{"compound": "CuSeO₄", "space_group": "P1̄", "method": "ML-PBEsol+U", "remark": "without LO-TO splitting", "highest zone-center phonon [cm-1]": 905}